Output of a DFT surrogate for real and hypothetical materials (not calculations).

GaTl₃RbCl₇ (P1) / ML-hybrid DFT (HSE06) / estimated band-gap energy (incl. SOC) 4.29 eV
Mo₃Li₂Te₄ (P1) / ML-hybrid DFT (HSE06) / estimated band-gap energy (incl. SOC) 1.23 eV
GeW₂Se₄S (P3m1) / ML-r²SCANh / estimated band-gap energy (incl. SOC) 0.96 eV
Rb₄KGeSe₁₃S₂ (C2/m) / ML-hybrid DFT (HSE06) / estimated band-gap energy (incl. SOC) 1.61 eV
Mo₂V₂O₁₁ (C2) / ML-r²SCAN+rVV10 / estimated band-gap energy (incl. SOC) 1.67 eV
SrBa₃Ge₈O₈N₈ (P4/nmm) / ML-hybrid DFT (HSE06) / estimated band-gap energy (incl. SOC) 4.01 eV
ZnLi₂SiSe₃S (Cm) / ML-HSE06+D3 / estimated band-gap energy (incl. SOC) 3.32 eV
yttrium tantalate (I4₁/amd) / ML-hybrid DFT (HSE06) / estimated band-gap energy (incl. SOC) 6.03 eV
C₇H₁₄BiPO₂S₂ (P2₁) / ML-r²SCAN+rVV10 / estimated band-gap energy (incl. SOC) 2.91 eV
Mg₂Cu₄In₃ (C2/m) / ML-DFT (r2SCAN) / estimated band-gap energy (incl. SOC) 0.00 eV
Pd9P16O48 (Fmmm) / ML-DFT (r2SCAN) / estimated band-gap energy (incl. SOC) 1.23 eV
Cu6Rh5Zn (Immm) / ML-DFT (r2SCAN) / estimated band-gap energy (incl. SOC) 0.00 eV